Surrogate-model predictions

wurtzite GaN (P6$_3$mc), complex formed by a Cu interstitial and a Be-for-Ga substitution; ML-estimated HSE06; binding energy E$_b$ for neutral defects (positive if bound): 4.17 eV
zinc-blende InP, complex formed by a Li interstitial and a S-for-P substitution; ML-predicted HSE06; binding energy E$_b$ for (S$_\text{P}$–Li$_\text{i}$)$^{×}$ formed from S$_\text{P}^{•}$ + Li$_\text{i}^{•}$ + 2 e⁻ (positive if bound): -0.44 eV
ferroelectric orthorhombic HfO$_2$, complex formed by a K interstitial and an Y-for-Hf substitution; ML-estimated HSE06; binding energy E$_b$ for (Y$_\text{Hf}$–K$_\text{i}$)$^{•}$ formed from Y$_\text{Hf}^{×}$ + K$_\text{i}^{•}$ (positive if bound): 0.18 eV
monoclinic Ga$_2$O$_3$, complex formed by a W-for-Ga substitution and an As-for-O substitution; ML-HSE06; binding energy E$_b$ for (As$_\text{O}$–W$_\text{Ga}$)$^{••••••}$ formed from As$_\text{O}^{•••}$ + W$_\text{Ga}^{•••}$ (positive if bound): -2.16 eV
4H-SiC, complex formed by a Sn-for-Si substitution and an O-for-Si substitution; ML-estimated HSE06; binding energy E$_b$ for (O$_\text{Si}$–Sn$_\text{Si}$)′ formed from O$_\text{Si}$′ + Sn$_\text{Si}^{×}$ (positive if bound): 0.63 eV
zinc-blende GaAs (F-43m), F on As's site next to F on As's site; ML-estimated HSE06; binding energy E$_b$ for (F$_\text{As}$–F$_\text{As}$)$^{••}$ formed from F$_\text{As}^{×}$ + F$_\text{As}^{••}$ (positive if bound): 1.17 eV
Si-I, complex formed by a Mn interstitial and substitutional Ag; estimated HSE06; binding energy E$_b$ for (Ag$_\text{Si}$–Mn$_\text{i}$)$^{••}$ formed from Ag$_\text{Si}^{×}$ + Mn$_\text{i}^{••}$ (positive if bound): 1.08 eV
α-quartz SiO$_2$, complex formed by a Fe interstitial and a F interstitial; surrogate HSE06; binding energy E$_b$ for neutral defects (positive if bound): 3.91 eV
bixbyite In2O3 (Ia-3), S on O's site next to interstitial N; surrogate HSE06; binding energy E$_b$ for (S$_\text{O}$–N$_\text{i}$)′ formed from S$_\text{O}^{×}$ + N$_\text{i}$′ (positive if bound): 0.22 eV
alpha-Al2O3 (R-3c), Li on Al's site next to a vacancy of O; surrogate HSE06; binding energy E$_b$ for (Li$_\text{Al}$–V$_\text{O}$)$^{×}$ formed from Li$_\text{Al}$′′ + V$_\text{O}^{••}$ (positive if bound): 2.62 eV
rhombohedral AlLaO$_3$ (R-3c), complex formed by a Ca-for-La substitution and a B-for-La substitution; estimated HSE06; binding energy E$_b$ for (B$_\text{La}$–Ca$_\text{La}$)′′′ formed from B$_\text{La}$′′ + Ca$_\text{La}$′ (positive if bound): -0.07 eV
β-Si$_3$N$_4$ (P6$_3$/m), complex formed by a Zn-for-Si substitution and a Mg-for-Si substitution; ML-predicted HSE06; binding energy E$_b$ for E$_F$ at the CBM (positive if bound): -2.2 eV
diamond-cubic Ge, complex formed by a Na interstitial and substitutional Na; estimated HSE06; binding energy E$_b$ for (Na$_\text{Ge}$–Na$_\text{i}$)′′ formed from Na$_\text{Ge}$′′′ + Na$_\text{i}^{•}$ (positive if bound): 1.13 eV
InGaZnO4 (P2/m), I on O's site next to Ti on Zn's site, an ordered alloy; ML-predicted HSE06; binding energy E$_b$ for (I$_\text{O}$–Ti$_\text{Zn}$)$^{•}$ formed from I$_\text{O}^{•}$ + Ti$_\text{Zn}^{••}$ + 2 e⁻ (positive if bound): -0.67 eV
CuAu-type In$_{0.5}$Ga$_{0.5}$As, complex formed by an As-site vacancy and a La-for-Ga substitution, an ordered alloy; ML-predicted HSE06; binding energy E$_b$ for neutral defects (positive if bound): 0.65 eV
HfSiO$_4$ (I4$_1$/amd), complex formed by a Be interstitial and a P-for-Si substitution; ML-predicted HSE06; binding energy E$_b$ for (P$_\text{Si}$–Be$_\text{i}$)$^{•••}$ formed from P$_\text{Si}^{•}$ + Be$_\text{i}^{••}$ (positive if bound): -0.77 eV
ordered Hf$_{0.5}$Zr$_{0.5}$O$_2$ (Pc), complex formed by a Zr-site vacancy and a Se-for-O substitution, an ordered alloy; ML-predicted HSE06; binding energy E$_b$ for (Se$_\text{O}$–V$_\text{Zr}$)$^{×}$ formed from Se$_\text{O}^{••}$ + V$_\text{Zr}$′′ (positive if bound): 5.28 eV
rutile SnO$_2$ (P4$_2$/mnm), complex formed by a Sc-for-Sn substitution and a P-for-Sn substitution; ML-predicted HSE06; binding energy E$_b$ for (P$_\text{Sn}$–Sc$_\text{Sn}$)$^{×}$ formed from P$_\text{Sn}^{•}$ + Sc$_\text{Sn}$′ (positive if bound): 0.73 eV
anatase (TiO$_2$), complex formed by a N interstitial and a N-for-O substitution; ML-HSE06; binding energy E$_b$ for (N$_\text{O}$–N$_\text{i}$)$^{••••••}$ formed from N$_\text{O}^{•••••}$ + N$_\text{i}^{•}$ (positive if bound): 0.55 eV
wurtzite AlN, complex formed by an Y-for-Al substitution and a Mn-for-Al substitution; surrogate HSE06; binding energy E$_b$ for (Mn$_\text{Al}$–Y$_\text{Al}$)′ formed from Mn$_\text{Al}$′ + Y$_\text{Al}^{×}$ (positive if bound): 0.06 eV
2H-MoS$_2$ (P6$_3$/mmc), complex formed by a Be-for-Mo substitution and an Al-for-Mo substitution; estimated HSE06; binding energy E$_b$ for E$_F$ at midgap (positive if bound): 0.16 eV
periclase (MgO), complex formed by a Cr interstitial and a B-for-Mg substitution; ML-HSE06; binding energy E$_b$ for (B$_\text{Mg}$–Cr$_\text{i}$)$^{••}$ formed from B$_\text{Mg}^{•}$ + Cr$_\text{i}^{•}$ (positive if bound): 1 eV
A-La$_2$O$_3$, complex formed by a W-for-La substitution and a Cd-for-La substitution; estimated HSE06; binding energy E$_b$ for (Cd$_\text{La}$–W$_\text{La}$)′′′ formed from Cd$_\text{La}$′ + W$_\text{La}$′′ (positive if bound): 0.12 eV
monoclinic ZrO$_2$ (P2$_1$/c), complex formed by an O self-interstitial and a Zn-for-Zr substitution; ML-HSE06; binding energy E$_b$ for neutral defects (positive if bound): 1.49 eV